Machine-learning estimates, not calculations

[ML-estimated HSE06] SiC in P63mc, Ta migration by the interstitial mechanism, 4H, charge -1: migration barrier = 2.48 eV